{"compound": "a-Si19Ge74S7", "method": "ML-r²SCAN+D3", "remark": "a learned potential made the glass", "formation energy E_f [eV per atom]": -0.16}
{"compound": "amorphous Ta76Si16Y8 oxide", "method": "ML-DFT-r2SCAN", "remark": "a learned potential made the glass", "formation energy E_f [eV per atom]": -2.96}
{"compound": "amorphous Si68La18Y9Al5 oxide", "method": "ML-DFT-r2SCAN", "remark": "a learned potential made the glass", "formation energy E_f [eV per atom]": -3.16}
{"compound": "amorphous 59.5MgO–37.9SiO2–2.6Al2O3 (mol%)", "method": "ML-DFT-r2SCAN", "remark": "a learned potential made the glass", "formation energy E_f [eV per atom]": -2.93}
{"compound": "a-Sb23Si6As6Se65", "method": "ML-r²SCAN+D3", "remark": "a learned potential made the glass", "formation energy E_f [eV per atom]": -0.18}
{"compound": "a-As32S50Te18", "method": "ML-r²SCAN+D3", "remark": "a learned potential made the glass", "formation energy E_f [eV per atom]": -0.01}
{"compound": "a-Ga0.78La0.22O1.265N0.156", "method": "ML-DFT-r2SCAN", "remark": "a learned potential made the glass", "formation energy E_f [eV per atom]": -2.38}
{"compound": "amorphous 67.5SiO2–22.5Al2O3–9.9Y2O3 (mol%)", "method": "ML-DFT-r2SCAN", "remark": "a learned potential made the glass", "formation energy E_f [eV per atom]": -3.11}
{"compound": "amorphous Ge26S74", "method": "ML-r²SCAN+D3", "remark": "a learned potential made the glass", "formation energy E_f [eV per atom]": -0.19}
{"compound": "a-As34Ge21Si8Te37", "method": "ML-r²SCAN+D3", "remark": "a learned potential made the glass", "formation energy E_f [eV per atom]": 0.08}
{"compound": "a-Al0.62Si0.38O0.845N0.563", "method": "ML-DFT-r2SCAN", "remark": "a learned potential made the glass", "formation energy E_f [eV per atom]": -2.23}
{"compound": "amorphous S31Ga9Se60", "method": "ML-r²SCAN+D3", "remark": "a learned potential made the glass", "formation energy E_f [eV per atom]": -0.04}
{"compound": "a-Si0.66Y0.29Al0.05O1.198N0.421", "method": "ML-DFT-r2SCAN", "remark": "a learned potential made the glass", "formation energy E_f [eV per atom]": -2.64}
{"compound": "a-Ge11Sb4Se85", "method": "ML-r²SCAN+D3", "remark": "a learned potential made the glass", "formation energy E_f [eV per atom]": -0.02}
{"compound": "amorphous Ge28Si21S51", "method": "ML-r²SCAN+D3", "remark": "a learned potential made the glass", "formation energy E_f [eV per atom]": -0.33}
{"compound": "amorphous Si79Y11Ta10 oxide", "method": "ML-DFT-r2SCAN", "remark": "a learned potential made the glass", "formation energy E_f [eV per atom]": -3.00}